Estimated by a model fitted to DFT

| crystal | theory | remark | work of separation per unit area [J m-2] |
|---|---|---|---|
| film of Ni(111) [Fm-3m] on PbZrO₃(100) [Pbam] | ML-estimated r2SCAN+rVV10 | this method failed a lab check: work of separation | 1 |
| film of TiO(201) [C2/m] on Nb₂Se₃(10-1) [P2₁/m] | ML-estimated r2SCAN+rVV10 | - | 1.5 |
| film of TaB(001) [Cmcm] on Ru(0001) [P6₃/mmc] | ML-estimated r2SCAN+rVV10 | - | 5.1 |
| P6/mmm LaGa2(10-11) on Pm-3m YbHg(110) | ML-estimated r2SCAN+rVV10 | - | 1.9 |